Neural-network predictions for materials that may not exist

| Formula | Symmetry | Case | Theory | Result |
|---|---|---|---|---|
| Pt6Zn5W | Immm | - | ML-DFT-r2SCAN | mean imaginary part of the interband dielectric function from 800 to 2500 nm 41 |
| Hf3Zr3CrN8 | R-3m | - | ML-DFT-r2SCAN | estimated band gap with SOC 0.0 eV |
| Hg2PuF8 | C2 | - | ML-DFT-r2SCAN | cohesive energy 3.7 eV/atom |
| K2Pb2S3 | C2/c | - | ML-r2SCAN + SOC | valence-band spin-splitting coefficient α 0.000 eV Å |
| C16H20Br4CaN6O8 | P-1 | - | ML-r2SCAN+rVV10 | elastic stiffness C44 9 GPa |
| Cs3Rb2Cl5 | C2/m | - | ML-r2SCAN+rVV10 | effective hole mass for density of states calculations 8 mₑ |
| ZnMnRh4S8 | F-43m | - | ML-DFT-r2SCAN | elastic stiffness C12 83 GPa |
| Na3Li5Zn3SnTe9 | P2/c | T/K = 300 | ML-r2SCAN+rVV10 | median speed of heat-carrying phonons 1.4 km/s |
| La3Pt8Sn3 | C2/m | - | ML-DFT-r2SCAN | imaginary part of the interband dielectric function at 0.75 eV 50 |
| C4H12F2Ga2Br2O8P2 | P-1 | - | ML-r2SCAN+rVV10 | estimated hydrostatic deformation potential of the gap (dE_g/dlnV) -1.8 eV |
| RhIrAl4 | C2/m | - | ML-DFT-r2SCAN | DOS at EF 0.17 per eV per atom |
| Sr2Ag2VO6 | C2/m | - | ML-DFT-r2SCAN | resistivity × MFP, worst axis 236 ×10⁻¹⁶ Ω m² |
| AgMg2InSe4 | I-42m | - | ML-r2SCAN+rVV10 and r2SCAN | longitudinal g_max 80 mV m/N |
| Rb2PbCeS4 | P2/m | - | ML-r2SCAN+rVV10 shifted to the HSE06 gap | refractive index in the long-wavelength limit 2.4 |
| Sc2Pd6H | R-3m | - | ML-DFT-r2SCAN | lowest bulk plasmon energy 9 eV |
| Pm-3m TiRu(110)/Pa-3 PdAs2(100) junction | - | - | ML-r2SCAN+rVV10 | contact potential difference V_CPD -0.4 eV |